Surrogate-model predictions

Ag(111) [Fm-3m]/SiO2(110) [I-42d] stack by surrogate r2SCAN+rVV10 (remark: this method failed a lab check: work of separation) => separation work 0.82 J/m2
Nb(110) bonded to ScN(001) by surrogate r2SCAN+rVV10 (remark: this method failed its lab check) => ideal work of separation (W_sep) 2.14 J/m2